Throughout this document, values are a machine-learned model's estimates of what the named functional would produce, not calculations or measurements. Some random noise has been added.

The ML-r2SCAN+rVV10 result for the relaxed separation work (lower of the values for leaving the impurity on the film or on the substrate) of an interface holding a sheet density of 7.6e14 F atoms per cm² between Bi(0001) and NiSi(011) (remark: this method has passed no lab check, and failed one on pairs that react) is about 0.4 J m⁻².
ML-DFT-r2SCAN puts the work of separation after relaxation for the Cu(111)/ε-TaN-type TaN(112̄0) stack with 12.8 atoms of Mn per square nanometre between the layers (remark: not checked against measurements) at about 2.8 J m⁻².
Method: ML-r2SCAN+rVV10; property: work of separation; structure: Ag(111) on MoO₂(1̄01) with 12.9 S atoms per square nanometre where the two meet (remark: this method has passed no lab check, and failed one on pairs that react); value: 0.59 J m⁻².
In ML-r2SCAN+rVV10, the relaxed work of adhesion associated with the interface between Al(001) and MgB₂(101̄1) containing O at an areal density of 13.3 nm^-2 (remark: this method has passed no lab check, and failed one on pairs that react) is about 0.8 J m⁻².
ML-r2SCAN+rVV10 puts the relaxed work of separation (impurity left on the energetically preferred surface) for a film of Ru(0001) on PdCoO₂(011̄2) with C at a dose of 1.0e15 cm^-2 at the interface (remark: this method has passed no lab check, and failed one on pairs that react) at 2.9 J m⁻².
For a system consisting of Nb(110) on SrO-ended SrTiO₃(001) with an amount of F equivalent to 0.20 ML where the two meet (remark: not checked against measurements), the ML-DFT-r2SCAN relaxed interfacial work of separation is 0.6 J m⁻².
If you need the work of separation after relaxation for Ni(111) on Pt-ended PtCoO₂(0001) with 8.3 atoms of Ti per square nanometre where the two meet (remark: this method has passed no lab check, and failed one on pairs that react), ML-r2SCAN+rVV10 gives about 4.1 J m⁻².
If ML-DFT-r2SCAN is used for Ca(001) bonded to Hf-ended HfB₂(0001) with 6.4e14 Cl atoms per square centimetre in between (remark: not checked against measurements), the resulting relaxed film-substrate work of separation is 1.1 J m⁻².
Entry for Ir(111) on Sr-ended SrHfO₃(010) with F at a dose of 5.0e14 cm^-2 between them (remark: not checked against measurements): ML-DFT-r2SCAN relaxed interfacial work of separation = 1.04 J m⁻².
Within ML-r2SCAN+rVV10, the relaxed interfacial work of separation for the Au(001)/VN(110) junction incorporating a sheet density of 1.1e15 Zr atoms per cm² (remark: this method has passed no lab check, and failed one on pairs that react) comes to 4.5 J m⁻².
The value we adopt for the ML-DFT-r2SCAN work of separation of the Ca(111)/ScB₂(101̄1) interface after the addition of 11.1 atoms of B per square nanometre (remark: not checked against measurements) is about 2.10 J m⁻².
Method: ML-DFT-r2SCAN; property: interfacial work of separation (both surfaces relaxed, impurity retained by the one that binds it more strongly); structure: Ta(110) on TiB(101) with 5.8 atoms of N per square nanometre where the two meet (remark: not checked against measurements); value: 3.5 J m⁻².
ML-r2SCAN+rVV10 predicts the relaxed separation work (lower of the values for leaving the impurity on the film or on the substrate) for the Cr(110)/Y₂O₃(110) interface with 8.8 atoms of Mn per square nanometre (remark: this method failed a lab check: a work of adhesion's change between two substrates) to be 2.29 J m⁻².
Entry for the Sb(0001)/C-ended W₂C(110) junction incorporating 3.3 H atoms per square nanometre (remark: this method has passed no lab check, and failed one on pairs that react): ML-r2SCAN+rVV10 work of adhesion (energy per area to part the interface into relaxed surfaces, leaving the impurity where the energy is lower) = about 1.12 J m⁻².
Evaluating the relaxed separation energy per unit area for a film of Sc(0001) on bixbyite-type In₂O₃(110) with an amount of S equivalent to 1.13 ML at the interface (remark: this method failed a lab check: a work of adhesion's change between two substrates) with ML-r2SCAN+rVV10 gives about 4.8 J m⁻².
Q: What is the ML-DFT-r2SCAN interfacial work of separation for Cr(110) in contact with rock salt-type TaN(110) across an interface containing 2.4 atoms of P per square nanometre (remark: not checked against measurements)? A: 3.9 J m⁻².
Method: ML-DFT-r2SCAN; property: relaxed work of separation (impurity left on the energetically preferred surface); structure: a film of In(101) on Hf-ended SrHfO₃(101) with 3.0e14 F atoms per square centimetre at the interface (remark: not checked against measurements); value: about 0.87 J m⁻².
The ML-DFT-r2SCAN value of the relaxed separation energy per unit area for N-ended tungsten carbide-type TaN(0001) covered first with N at an areal density of 4.0 nm^-2 and then with Cr(110) (remark: not checked against measurements) is about 3.04 J m⁻².
